* amorphous Al76As24 oxynitride with 10% N: ML-r²SCAN (remark: a learned potential made the glass) formation energy -2.67 eV per atom